Estimated by a model fitted to DFT

Calculations on Ba on Si's site next to Li on Si's site in α-quartz SiO2 with ML-estimated HSE06 yield a binding energy of the pair in charge state 0 of 4.58 eV.

With ML-predicted HSE06, we obtain for substitutional Ti on the Hf sublattice beside a S atom occupying an O site in HfO2 (Pca21) a defect-pair binding energy for S_O(0) + Ti_Hf(-1) → S_O–Ti_Hf(-1) of 0.63 eV.

Calculations on Ba on Zr's site next to interstitial F in monoclinic ZrO2 (P21/c) with surrogate HSE06 yield a binding energy (attraction positive) for Ba_Zr(0) + F_i(-1) → Ba_Zr–F_i(-1) of 1.86 eV.

Calculations on substitutional Ca on the Si sublattice next to substitutional Ga on the Si sublattice in orthorhombic Si2N2O with surrogate HSE06 yield a binding energy for all-neutral constituents of 1.04 eV.

Calculations on a nearest-neighbor pair of interstitial Be and a V_Al vacancy in wurtzite AlN (P63mc) with surrogate HSE06 yield a binding energy for all-neutral constituents of 8.42 eV.

Calculations on a single Mg atom replacing Si and F occupying one C site on neighbouring sites in 4H-SiC with estimated HSE06 yield a pair binding energy (F_C(+1) + Mg_Si(-1) → F_C–Mg_Si(0)) of 3.57 eV.

With surrogate HSE06, we obtain for the B_Hf-H_i pair in HfZrO4 (Pc) (an ordered alloy) a binding energy (attraction positive) for B_Hf(+1) + H_i(+1) → B_Hf–H_i(+2) of 0.97 eV.

With ML-HSE06, we obtain for the 1NN complex of substitutional Ag on the Ga site with N on the As sublattice in In0.5Ga0.5As, with In and Ga in alternate (001) planes (the real alloy is mostly random) a charge-conserving binding energy for Ag_Ga(-1) + N_As(0) → Ag_Ga–N_As(-1) of 0.48 eV.

With surrogate HSE06, we obtain for Lu at a site normally held by Si with the Hf_Si substitutional defect as its nearest neighbour in β-Si3N4 a binding energy of the pair in charge state +1 of 0.38 eV.

Calculations on In on B's site next to a vacancy of B in h-BN with ML-predicted HSE06 yield an energy gain upon In_B(0) + v_B(-1) → In_B–v_B(-1) of 2.45 eV.

Calculations on Te on Si's site next to interstitial vanadium (V, which isn't a vacancy) in diamond cubic Si (Fd-3m) with ML-predicted DFT-HSE06 yield a binding energy (positive if they attract) (Te_Si(+1) + vanadium_i(+1) → Te_Si–vanadium_i(+2)) of 0.34 eV.

With ML-predicted HSE06, we obtain for Ga on In's site next to Na on In's site in bixbyite In2O3 a reaction energy gain for Ga_In(0) + Na_In(0) → Ga_In–Na_In(0) of 0.49 eV.

With ML-predicted HSE06, we obtain for the Co_i-H_i pair in anatase TiO2 (I41/amd) a pair binding energy for a Fermi level at the host's own trapped hole's level of -0.15 eV.

With estimated HSE06, we obtain for the nearest-neighbour configuration of a single As atom replacing Zn and one Na atom in place of a host Zn atom in wurtzite ZnO a binding energy with pair and constituents neutral of 3.21 eV.

Calculations on a nearest-neighbor pair of Sn on the Al site and C on the Al site in corundum (Al2O3) with ML-predicted HSE06 yield a binding energy (positive if they attract) (C_Al(-3) + Sn_Al(-1) → C_Al–Sn_Al(-4)) of 1.8 eV.

Calculations on the Ni interstitial next to the Li-on-Ga substitution in alpha-GaN with ML-estimated HSE06 yield a binding energy (positive if they attract) (Fermi level at the conduction band's bottom) of 0.99 eV.

Calculations on Be on the Ga sublattice immediately neighbouring Nb on the Ga sublattice in zinc-blende GaP with ML-estimated HSE06 yield a binding energy (positive if they attract) (Fermi level at the valence band's top) of 0.64 eV.

Calculations on N on O's site next to interstitial vanadium (V, which isn't a vacancy) in wurtzite BeO (P63mc) with ML-predicted DFT-HSE06 yield an E_bind for neutral defects (positive means attraction) of 5.94 eV.

With estimated HSE06, we obtain for a complex of Mn at a site normally held by Zn and the Be-on-In substitution at nearest-neighbour separation in InGaZnO4 (P2/m) (an ordered alloy) a pair binding energy (Be_In(-1) + Mn_Zn(+1) → Be_In–Mn_Zn(0)) of 0.52 eV.

Calculations on Na on Ga's site next to interstitial Fe in zinc-blende GaAs with surrogate HSE06 yield an energy released by the reaction Na_Ga(-1) + Fe_i(+1) → Na_Ga–Fe_i(0) of 0.91 eV.

Calculations on the Al_Ge-Ba_Ge complex in quartz-type GeO2 with ML-estimated HSE06 yield a defect-pair binding energy for Al_Ge(0) + Ba_Ge(0) → Al_Ge–Ba_Ge(0) of 1.69 eV.

Calculations on a single Ni interstitial as a nearest neighbour of the N interstitial in β-Ga2O3 (C2/m) with estimated HSE06 yield a complex binding energy, N_i(+1) + Ni_i(+2) → N_i–Ni_i(+3) of -0.5 eV.

With ML-HSE06, we obtain for C on Ge's site next to interstitial Cr in Ge-I a binding energy (positive if they attract) (Fermi level at mid-gap) of 0.17 eV.

With ML-predicted HSE06, we obtain for a Cr_i interstitial beside S at a C site in cubic diamond (C) a reaction energy gain for S_C(0) + Cr_i(-1) → S_C–Cr_i(-1) of 3.34 eV.